Estimates for ideal, clean interfaces

- rhombohedral Sb(01$\bar{1}$5) on a body-centered cubic Na(110) substrate: ML-predicted r2SCAN+rVV10 interfacial work of separation 1 J/m^2
- tetragonal TaP(001) on a 3R-CuCrO$_{2}$(1$\bar{1}$02) substrate: ML-predicted r2SCAN+rVV10 (remark: this method failed a lab check: work of separation) interfacial work of separation 2.79 J/m^2
- β-Co(110) on a hexagonal CdS(11$\bar{2}$0) substrate: ML-predicted r2SCAN+rVV10 (remark: this method failed a lab check: work of separation) interfacial work of separation 1.76 J/m^2
- Fm-3m Rh2P(110) on P21/m TaSe3(001): ML-predicted r2SCAN+rVV10 interfacial work of separation 1.31 J/m^2
- P63/mmc Pt2Si3(0001) on Cmcm Hf3AlN(001): ML-predicted r2SCAN+rVV10 interfacial work of separation 3.47 J/m^2
- orthorhombic Ba$_{3}$P$_{4}$(010) on a tetragonal CsAgO(110) substrate: ML-predicted r2SCAN+rVV10 interfacial work of separation 0.79 J/m^2
- Cmcm BaPd(111) on Fm-3m Pd(110): ML-predicted r2SCAN+rVV10 interfacial work of separation 2.84 J/m^2
- Fm-3m TiC(100) on I41/amd ZrSiO4(110): ML-predicted r2SCAN+rVV10 (remark: this method failed a lab check: work of separation) interfacial work of separation 0.91 J/m^2
- cubic LaSb(100) on a hexagonal Re(0001) substrate: ML-predicted r2SCAN+rVV10 interfacial work of separation 2.39 J/m^2
- C2/m Hf2Te(001) on P-6m2 MoC(11-20): ML-predicted r2SCAN+rVV10 interfacial work of separation 2.27 J/m^2
- orthorhombic Pd$_{3}$S(110) on a hexagonal Pd$_{2}$Ge(11$\bar{2}$1) substrate: ML-predicted r2SCAN+rVV10 interfacial work of separation 2.58 J/m^2
- cubic KMgF$_{3}$(110) on an orthorhombic Ag$_{2}$SO$_{4}$(011) substrate: ML-predicted r2SCAN+rVV10 interfacial work of separation 0.89 J/m^2
- rhombohedral LaAlO$_{3}$(01$\bar{1}$2) on an orthorhombic GdScO$_{3}$(100) substrate: ML-predicted r2SCAN+rVV10 interfacial work of separation 1.58 J/m^2
- α-Ti$_{2}$Se(100) on a tetragonal Sn(101) substrate: ML-predicted r2SCAN+rVV10 interfacial work of separation 2.36 J/m^2
- P63/mmc AlTi4N3(0001) on P21/c Ca3WO6(001): ML-predicted r2SCAN+rVV10 (remark: this method failed a lab check: work of separation) interfacial work of separation 2.55 J/m^2
- P63/mmc Hf(0001) on P63/mmc Dy(0001): ML-predicted r2SCAN+rVV10 interfacial work of separation 3.01 J/m^2
- rhombohedral Sb$_{2}$Te$_{3}$(0001) on an orthorhombic Y$_{3}$TaO$_{7}$(110) substrate: ML-predicted r2SCAN+rVV10 interfacial work of separation 0.36 J/m^2
- Fm-3m TbTe(100) on Cmcm ScGe2(010): ML-predicted r2SCAN+rVV10 interfacial work of separation 1.32 J/m^2
- face-centered cubic Pd(100) on a tetragonal TiAl(110) substrate: ML-predicted r2SCAN+rVV10 interfacial work of separation 5.56 J/m^2
- orthorhombic Zr$_{3}$AlN(001) on a cubic CdF$_{2}$(111) substrate: ML-predicted r2SCAN+rVV10 (remark: this method failed a lab check: work of separation) interfacial work of separation 2.21 J/m^2
- bct In(110) on a trigonal HfS$_{2}$(0001) substrate: ML-predicted r2SCAN+rVV10 (remark: this method failed a lab check: work of separation) interfacial work of separation 0.43 J/m^2
- α-CaF$_{2}$(111) on a trigonal CaIr$_{2}$P$_{2}$(0001) substrate: ML-predicted r2SCAN+rVV10 interfacial work of separation 0.57 J/m^2
- P63/mmc Co(0001) on Fm-3m Ac(111): ML-predicted r2SCAN+rVV10 interfacial work of separation 2.99 J/m^2
- Im-3m W(110) on P21/c NdPO4(010): ML-predicted r2SCAN+rVV10 (remark: this method failed a lab check: work of separation) interfacial work of separation 1.2 J/m^2